# Surrogate-model predictions for materials that may not exist (not calculations)

* Y8Al7VO24 (space group F-43m): ML-r2SCAN and HSE06 static ε<sub>r</sub> 18.0
* cubic Ni1 O3 Si1 (space group Pm-3m, cubic): ML-DFT-r2SCAN static ε<sub>r</sub> 18.7
* orthorhombic O6 Sr1 V2 (space group Pbcn, orthorhombic): ML-DFT-r2SCAN static ε<sub>r</sub> 19.8
* Be2GeSi5As4 (space group Cm): ML-r2SCAN and r2SCAN+rVV10 static ε<sub>r</sub> 11.4
* cubic Al1 As8 Ga4 Sb3 (space group P-43m, cubic): ML-r2SCAN and r2SCAN+rVV10 static ε<sub>r</sub> 16.4
* rhombohedral Au1 F6 Li1 (space group R-3, rhombohedral): ML-DFT-r2SCAN static ε<sub>r</sub> 5.33
* monoclinic As2 H4 Mg1 O4 (space group C2/c, monoclinic): ML-r2SCAN and r2SCAN+rVV10 static ε<sub>r</sub> 4.90
* orthorhombic Cu3 F11 Fe9 H6 O13 (space group P2<sub>1</sub>2<sub>1</sub>2, orthorhombic): ML-r2SCAN+U and HSE06 static ε<sub>r</sub> 11.2
* tetragonal Ca2 F2 Fe2 O1 Se2 (space group I4/mmm, tetragonal): ML-r2SCAN and HSE06 static ε<sub>r</sub> 16.6
* tetragonal Mg2 O3 Sr1 (space group P4<sub>2</sub>/mnm, tetragonal): ML-DFT-r2SCAN static ε<sub>r</sub> 13.5
* triclinic Bi4 O12 Sn3 (space group P-1, triclinic): ML-DFT-r2SCAN static ε<sub>r</sub> 31.8
* monoclinic O3 Sn2 (space group P2<sub>1</sub>/m, monoclinic): ML-r2SCAN and r2SCAN+rVV10 static ε<sub>r</sub> 11.5
* tetragonal Al1 F1 K2 O10 Si4 (space group I4/m, tetragonal): ML-DFT-r2SCAN static ε<sub>r</sub> 5.26
* KTaMo2Se6 (space group P-62m): ML-r2SCAN and r2SCAN+rVV10 static ε<sub>r</sub> 11.4
* orthorhombic Ca3 Nb2 O14 S2 (space group Cmmm, orthorhombic): ML-DFT-r2SCAN static ε<sub>r</sub> 14.5
* tetragonal Ba4 C18 Se1 Te3 (space group P-4, tetragonal): ML-HSEsol static ε<sub>r</sub> 15.1
* orthorhombic Cr4 Na4 Se12 Ti1 Zr1 (space group Cmcm, orthorhombic): ML-r2SCAN and PBEsol+U static ε<sub>r</sub> 23.8
* monoclinic As4 Ca20 S7 Te7 (space group P2<sub>1</sub>, monoclinic): ML-DFT-r2SCAN static ε<sub>r</sub> 14.7
* tetragonal Ag2 Mg1 Sn1 Te4 (space group P-42m, tetragonal): ML-r2SCAN+rVV10 static ε<sub>r</sub> 11.7
* rhombohedral Al2 H1 Li1 O4 (space group R-3m, rhombohedral): ML-DFT-r2SCAN static ε<sub>r</sub> 10.8
* ZnHg2S3 (space group Cmc21): ML-r2SCAN and r2SCAN+rVV10 static ε<sub>r</sub> 15.2
* orthorhombic Cs2 Hg1 Te2 (space group Ibam, orthorhombic): ML-r2SCANh static ε<sub>r</sub> 8.9
* SrCaPrBiO6 (space group Pc): ML-DFT-r2SCAN static ε<sub>r</sub> 17.6
* monoclinic La1 N4 Y3 (space group P2/c, monoclinic): ML-r2SCAN and r2SCAN+rVV10 static ε<sub>r</sub> 107